Approximate values from a learned model for materials that may not exist (not calculations)

According to ML-DFT (r2SCAN), La2Pt4Ga3Sb [#115] has a formation energy of -1.04 eV per atom.
At the ML-r2SCAN+rVV10 level, amorphous Ti0.41Al0.29P0.19La0.11O1.895 (remark: a learned potential made the glass) shows a density of 3.69 g/cm³.
At the ML-r2SCAN+rVV10 with HSE06 band edges level, ZnO(10-10) (P63mc)/BaTiF6(11-20) (R-3m) shows a valence offset (film less substrate) of 3.74 eV.
At the ML-r2SCAN+U level, KBaScMoO6 [P42/mmc] shows a formation energy of -2.89 eV per atom.
According to ML-DFT (r2SCAN), one cadmium and one vanadium atom with their lattice sites swapped in V2Cd9 [#14] (charge: 0) has an energy to exchange two nearby atoms of 0.89 eV.
At the ML-hybrid DFT (HSE06) level, the N self-interstitial (N_i) in monosodium phosphoramidate [#173] (remark: further charges may be stable) shows a transition level above valence band (+1/0) of 2.26 eV.
At the ML-DFT (r2SCAN) level, CrIn3 [#221] shows a plasma frequency of 5.76 eV.
At the ML-r2SCAN+rVV10 level, amorphous Y0.76Si0.24O1.62 (remark: a learned potential made the glass) shows a formation energy of -3.66 eV/atom.
According to ML-r2SCAN+rVV10, Ag2BaS2(10-11) (P-3m1) on Ca3SiO(100) (Pnma) (remark: this method failed a lab check) has a work of separation of 1.27 J/m².
At the ML-DFT (r2SCAN) level, Ba6Hf5NbO17N [Pmmm] (remark: without LO-TO splitting) shows a highest zone-center phonon of 845 cm⁻¹.
At the ML-HSE06 + SOC level, an InAs/Mg0.625Cd0.375S heterostructure grown on GaAs0.4375P0.5625(001) (remark: this method failed a lab check) shows an electron barrier from the first layer into the second of 0.71 eV.
According to ML-DFT (r2SCAN), Li2CuNbSe2S2 [Cmm2] (temperature: 300) has a mean lattice thermal conductivity with one isotope of each element at 300 K by the Boltzmann equation in r2SCAN of 4.2 W/(m K).
At the ML-DFT (r2SCAN) level, the (112) surface of Y2AuAl [I4/mmm] shows a work function of 3.44 eV.
At the ML-DFT (PBEsol) level, Ta5Ge3N(0001) surface [#193] shows a work function of 3.83 eV.
At the ML-r2SCAN+rVV10 with HSE06 band edges level, NaF(100) (Fm-3m)/Si3N4(10-10) (P31c) shows a valence offset (film less substrate) of -3.68 eV.
At the ML-hybrid DFT (HSE06) level, Ba4Hf3PtO12 [#2] shows an electronic permittivity of 4.48.
According to ML-r2SCAN+rVV10, La9Al2Ag5S19 [#5] has a shear modulus of 27.2 GPa.
According to ML-r2SCAN+rVV10, amorphous Zr0.86Ga0.14O1.93 (remark: a learned potential made the glass) has a density of 5.48 g/cm³.
According to ML-r2SCAN+D4, Ge4Bi2Se7(10-17) surface [#166] has an ionization energy of 4.87 eV.
According to ML-r2SCAN+rVV10 with HSE06 band edges, C2221 Y3TaO7(100) on P-3m1 SrZn2As2(0001), fit 2 has a valence offset (film less substrate) of -2.96 eV.
At the ML-HSE06 + SOC level, an In0.9375Ga0.0625As0.75P0.25/InAs heterostructure grown on GaAs(001) (remark: this method failed a lab check) shows an electron barrier from the first layer into the second of -0.11 eV.
At the ML-DFT (r2SCAN) level, V2In [#129] shows a shear modulus of 54 GPa.
At the ML-r2SCAN+rVV10 level, Ir(001) on Si-ended Mo5Si3(110) (W5Si3 structure) (remark: this method failed a lab check) shows a work of separation of 4.99 J/m².
According to ML-GW (G0W0 from r2SCAN), MgBe2In2N4 [#164] has a predicted band gap of 1.82 eV.